Estimated by a model fitted to DFT

crystal; space group; case; theory; result
bulk 2H-WSe2; -; complex of a single Re atom replacing W and Ta on the W sublattice at nearest-neighbour separation; ML-HSE06; defect-pair binding energy for Re_W(+1) + Ta_W(-1) → Re_W–Ta_W(0) 0.37 eV
zinc-blende ZnS; F-43m; Mg_Zn substitution paired with a hydrogen atom at an interstitial site; ML-HSE06; binding energy (positive if they attract) (Fermi level at mid-gap) 0.18 eV